These calculated values have been blurred a little, so none is exact

* MoS2, Ca interstitial [+2], bulk 2H: approximate r2SCAN (remark: r2SCAN's barrier changed by -0.28 eV from the smaller supercell to the larger, so it may not be converged in the cell's size) migration barrier (within the (0 0 1) plane) 1.65 eV
* TiO2, Y_Ti-V_Ti pair in the -5 charge state, anatase: approximate HSE06 (remark: The guest and the vacancy have formal charges of one sign, so they may repel, and be kept together only by the definition) migration enthalpy (along [0 1 0]) 1.8 eV
* Ga2O3, mobile interstitial Ni [+1], β-phase, unpaired electrons: 1: approximate r2SCAN migration barrier (along [0 1 0]) 0.11 eV
* Sc2O3 (Ia-3), Ar migration by the interstitial mechanism, bixbyite, charge 0: approximate r2SCAN migration barrier (in all three dimensions) 2.93 eV